Calculated results with some random noise added

HfO2, interstitially diffusing Mn carrying total charge +2, monoclinic, unpaired electrons: 3 by approximate r2SCAN (remark: If the spin changes on the way, to 5 unpaired electrons, the barrier in r2SCAN could be as low as 2.97 eV; If the spin changes on the way, to 5 unpaired electrons, the barrier in HSE06 could be as low as 2.69 eV) => energy barrier for diffusion (excluding formation) (along [1 0 1]) 3.25 eV
4H-silicon carbide, vanadium at the Si position paired with a F interstitial defect by approximate HSE06 => E(0/1-) - E_VBM 1.07 eV
beta-Si3N4, Ti_Si-V_N pair by approximate HSE06 => binding energy (positive if they attract) (Ti_Si(-1) + v_N(-1) → Ti_Si–v_N(-2)) 1.72 eV
Hf0.5Zr0.5O2 in hafnia's polar orthorhombic form, with Hf and Zr in alternate (001) planes, substitutional Al on the Hf sublattice next to La substituting for Hf by approximate HSE06 (remark: the host may rearrange around Al_Hf–La_Hf(+1); the host may rearrange around La_Hf(+1)) => stabilization energy of the pair in Al_Hf(0) + La_Hf(+1) → Al_Hf–La_Hf(+1) 1.62 eV